Estimates, from a fitted model

ML-estimated electrical resistivity [μΩ cm]
SiNiW, 120
LaPtAl₂, 53
Sm₂.₉₄Ce₀.₀₆InC₀.₉₃₄N₀.₀₂₅, 140
Cr₂CoO (No. 194), 170
V0.75Zr0.25, 90
NdFe₂B₂, 67